Surrogate-model predictions

Formula & Method & Remark & Interfacial work of separation [J/m^2] \\
\hline
Au(111) covered by YH$_{2}$(111) & estimated r2SCAN+rVV10 & - & 2.3 \\
P63/mcm Hf5Si3(0001) on P63/mcm Zr5Si3(0001) & estimated r2SCAN+rVV10 & - & 4.6 \\
Fm-3m Pd(100) on Pna21 BiInO3(100) & estimated r2SCAN+rVV10 & this method failed a lab check: work of separation & 1.65 \\
TlErS$_{2}$(0001) covered by HfSi(001) & estimated r2SCAN+rVV10 & this method failed a lab check: work of separation & 1.09 \\